Rough figures, taken from calculations and perturbed at random.

As for the CrSi–Cd2SeTe (110) interface (remark: this method failed a lab check: a barrier's change between two contacts on one III–V crystal; this method failed a lab check: a barrier's change between two nitrides or other such compounds on Si or Ge), the hole barrier with approximate r2SCAN with HSE06 band edges comes out at about 1.47 eV.
Approximate r2SCAN+rVV10 with HSE06 band edges | the 2D heterostructure PdSe2/MoSe2 (remark: this method failed a lab check: barrier for holes) | hole barrier from the lower sheet into the upper | about 0.1 eV
Evaluating the segregation energy (from the interior of GaAs) for H as an interstitial at the interface of Al0.25Ga0.75As on GaAs(001) (0.78×10¹⁴ per cm²) with approximate r2SCAN gives about -0.05 eV.
As for the Si0.75Ge0.25/Si(110) heterojunction with Sn on an interfacial Ge or Si site (1.19·10¹⁴ at./cm²) (remark: the alloy is an ordered stand-in), the shift of the band offsets (Si0.75Ge0.25 less Si) with approximate r2SCAN comes out at about 0.02 eV.
For vacancy-assisted diffusion of substitutional Nb on Ag sites in fcc Ag, the top of the highest hop in which the guest moves at the approximate r2SCAN level of theory is 1.18 eV.
Going by approximate HSE06 + SOC, the hole barrier from the first layer into the second for the interface of InAsP (P content 37.5%) with Hg0.0625Cd0.9375S0.3125Se0.6875 on InAs(110) should be 0.9 eV.
